Rough figures, taken from calculations and perturbed at random

[approximate HSE06] Si2N2O in Cmc21, (H_i–Al_Si) defect complex: Eb (neutral pair from neutral constituents, positive means attraction) = 4.91 eV
[approximate HSE06] 4H-SiC, (Si_C–N_C) defect complex (remark: at or just beyond a band edge in HSE06): (2+/+) level relative to the valence band maximum = -0.55 eV
[approximate HSE06] AlN, (Mg_Al–Ge_Al) defect complex: (0/2−) level relative to the valence band maximum = 5.48 eV
[approximate HSE06] monoclinic HfO2 in P21/c, (Sr_Hf–Sr_Hf) defect complex (remark: the host may rearrange around Sr_Hf–Sr_Hf(0); the host may rearrange around Sr_Hf(0)): Eb (neutral pair from neutral constituents, positive means attraction) = 1.36 eV
[approximate HSE06] HfZrO4 in Pc, (H_i–Ta_Hf) defect complex, ordered arrangement of the alloy atoms: (2+/0) level relative to the valence band maximum = 3.38 eV
[approximate HSE06] Si, (Sn_Si–Au_Si) defect complex: (+/0) level relative to the valence band maximum = 0.17 eV
[approximate HSE06] hexagonal La2O3, (Zr_La–Si_La) defect complex: Eb ((Si_La–Zr_La)•• from Si_La• + Zr_La•, positive means attraction) = 0.43 eV
[approximate HSE06] m-ZrO2, (O_i–Si_Zr) defect complex (remark: the host may rearrange around Si_Zr–O_i(+2)): (2+/+) level relative to the valence band maximum = 1.33 eV
[approximate HSE06] α-Al2O3 in R-3c, (Hf_Al–F_O) defect complex: Eb ((F_O–Hf_Al)× from F_O• + Hf_Al′, positive means attraction) = 0.97 eV
[approximate r2SCAN] GaSb, V_Ga-mediated Zn_Ga diffusion, charge state -4 (remark: The guest and the vacancy have formal charges of one sign, so they may repel, and be kept together only by the definition): 3D migration barrier = 1.77 eV
[approximate HSE06] GaN, (Sc_Ga–Ca_Ga) defect complex: Eb (neutral pair from neutral constituents, positive means attraction) = 0.25 eV
[approximate HSE06] β-Si3N4, (Mg_Si–B_Si) defect complex: Eb ((B_Si–Mg_Si)× from B_Si× + Mg_Si×, positive means attraction) = 0.76 eV
[approximate HSE06] cubic In2O3, (Zr_In–Sn_In) defect complex: Eb (Fermi energy at mid-gap, positive means attraction) = -0.58 eV
[approximate HSE06] hafnon (HfSiO4), (Ti_Hf–F_O) defect complex: acceptor ionization energy (0/−) = 6.14 eV
[approximate HSE06] h-BN in P63/mmc, C on B's site next to Si on B's site: Eb ((C_B–Si_B)× from C_B× + Si_B×, positive means attraction) = 0.87 eV
[approximate HSE06] rutile SnO2 in P42/mnm, (Zn_Sn–In_Sn) defect complex: (2−/3−) level relative to the valence band maximum = 1.49 eV
[approximate HSE06] beta-Ga2O3 in C2/m, (Si_Ga–Fe_Ga) defect complex: Eb ((Fe_Ga–Si_Ga)•• from Fe_Ga• + Si_Ga•, positive means attraction) = 0.35 eV
[approximate HSE06] tungstenite (WS2) in P63/mmc, (Nb_W–Cl_S) defect complex: Eb (neutral pair from neutral constituents, positive means attraction) = 1.85 eV